ML-r2SCAN predicts that a neutral oxygen vacancy in monoclinic nickel niobium oxide Ni2Nb2O7 (P2_1) (O-rich limit) has a formation enthalpy of 4.9 eV. ML-r2SCAN+U predicts that a neutral O vacancy in Rb4Ni2Si3O10 (C2/c) (O-rich) has a formation enthalpy of 5.4 eV. ML-r2SCAN predicts that a neutral silver vacancy in rhombohedral Ca-Ag-Al compound Ca3Ag2Al7 (R-3m) (Ag-rich limit) has a formation enthalpy of 1.0 eV. ML-r2SCAN gives a neutral oxygen vacancy in rhombohedral potassium strontium iridium oxide KSr3Ir6O19 (R3) (O-rich limit) a formation enthalpy of 0.3 eV. ML-r2SCAN predicts that a neutral calcium vacancy in trigonal Ca3CoIr6O18Pt2 (P-3m1) (Ca-rich limit) has a formation enthalpy of 6.7 eV. ML-r2SCAN gives a neutral oxygen vacancy in trigonal zinc perrhenate (P-3m1) (O-rich limit) a formation enthalpy of 4.2 eV. ML-r2SCAN predicts that a neutral carbon vacancy in cubic hafnium tantalum carbide HfTa3C4 (Pm-3m) (C-rich limit) has a formation enthalpy of 0.5 eV. ML-r2SCAN predicts that a neutral gallium vacancy in orthorhombic Ag5BaEuGaSn (Amm2) (Ga-rich limit) has a formation enthalpy of 1.3 eV.